ML-r2SCAN gives Ga3Se2 (space group Ibam, No. 72) an ε2^inter(5 eV) of 9.
ML-r2SCAN gives Ba2PtGe (space group P21/m) an ε2^inter(5 eV) of 6.0.
ML-r2SCAN gives SrScZrMg2 (space group I4cm, No. 108) an ε2^inter(5 eV) of 3.6.
ML-r2SCAN gives Sr4Nb2Ag3Au5 (space group Immm, No. 71) an ε2^inter(5 eV) of 5.1.
ML-r2SCAN gives La3Pd4Ge2 (space group P4/mmm) an ε2^inter(5 eV) of 8.1.
ML-r2SCAN predicts that Ru3Ni (space group R-3m, No. 166) has an ε2^inter(5 eV) of 6.9.
ML-r2SCAN gives Sr2Zn4Si3Ge (space group P-4m2, No. 115) an ε2^inter(5 eV) of 6.8.
ML-r2SCAN gives CaCu2Sn2 (space group I4/mmm, No. 139) an ε2^inter(5 eV) of 6.5.
ML-r2SCAN predicts that Se2Au3Sn (space group Imm2) has an ε2^inter(5 eV) of 7.5.
ML-r2SCAN gives Dy3NbMg2 (space group P4/mmm) an ε2^inter(5 eV) of 5.1.
ML-r2SCAN predicts that TiMoN (space group P4/nmm, No. 129) has an ε2^inter(5 eV) of 11.
ML-r2SCAN predicts that La6GdThN8 (space group Pmmn, No. 59) has an ε2^inter(5 eV) of 5.8.
ML-r2SCAN gives Ta20Mn2Cu3C15 (space group F-43m, No. 216) an ε2^inter(5 eV) of 10.
ML-r2SCAN gives La4Th8P3Rh8C (space group Pmm2) an ε2^inter(5 eV) of 10.
ML-r2SCAN predicts that Sr3MgZn4 (space group P4/mmm) has an ε2^inter(5 eV) of 3.0.
ML-r2SCAN gives YZrAl5NiRu4 (space group Pm) an ε2^inter(5 eV) of 9.
ML-r2SCAN gives Zr3ZnAl2 (space group P4/mmm, No. 123) an ε2^inter(5 eV) of 9.
ML-r2SCAN predicts that Sc4Ir3Sn (space group P4/mmm, No. 123) has an ε2^inter(5 eV) of 16.
ML-r2SCAN predicts that La8ZrTa3Ag4 (space group P4/mmm, No. 123) has an ε2^inter(5 eV) of 5.6.
ML-r2SCAN predicts that VRh4Zn2In (space group P4/mmm, No. 123) has an ε2^inter(5 eV) of 6.7.
ML-r2SCAN predicts that Ti4CuZn5 (space group F-43m, No. 216) has an ε2^inter(5 eV) of 9.
ML-r2SCAN gives Mn6Al4VZn2Ir3 (space group Pmn2_1, No. 31) an ε2^inter(5 eV) of 9.
ML-r2SCAN gives WMn2 (space group Fd-3m, No. 227) an ε2^inter(5 eV) of 13.
ML-r2SCAN gives HfZrPt6 (space group P4/mmm) an ε2^inter(5 eV) of 11.